According to ML-r2SCAN+rVV10, the Co(0001)/C49-type TiSi$_2$(001) interface (remark: this method failed a lab check) has a contact angle θ of 59 deg.